Estimates, from a fitted model

For each compound: ML-estimated electrical resistivity ρ [microhm-centimetres]; ML-estimated total thermal conductivity [W/m·K]; ML-estimated atomic volume Ω [Å³ per atom]
NdAl0.6Si1.4 53, 16, 21.1
VSi 58, 22, 13.20
CeGa6Ge3Ir2Pt 130, 4.0, 17.45
Co0.6Mn0.4 29, 35, 11.94
AlFe3B4 130, 18, 8.68
In2Si 23, 34, 23.9
Ti0.03Zr0.97Hf2 45, 20, 22.7
BiEu2O2 250, 4.1, 22.4
Ta0.52Mo0.48 7.7, 110, 16.69
Nb4.85Ta0.15Se4 (I4/m) 160, 6.9, 18.73
Fe2InC 120, 12, 12.17
Ca2Re2O7 210, 4.0, 12.01
PtRhO2 8, 110, 11.84
Sr2Mg3Ag9Sb7 52, 11, 23.4
GdSn2Ag 42, 19, 23.8
Co3Ge2S2 260, 3.0, 13.78